Estimates, from a fitted model

Columns: ML-estimated Debye temperature [K]; ML-estimated bulk modulus K [GPa]
Mo2Lu2O7 = 450 182
YN4Os4 = 350 271
Bi2Rh3.29Au0.21Ni2 = 240 154
Nb0.83Zr0.17 = 250 152
YbAgFe4 (F-43m) = 290 111
SrBGe3 = 310 72
TaSe1.53S0.47 = 200 49.2
Cu8Al16Sc2Kr = 470 112
Fe9CrTm9Si15 = 400 133
Cd0.98Cu0.02 = 200 47.6
FeMn2Nd2Se6 = 220 58
Co2Ga9Ca = 330 84
Pd3Sn7Ta = 210 100
In2Gd2Ag2S3Te4 = 180 42.7
NiZrO = 450 178
Pt2TaIn = 190 204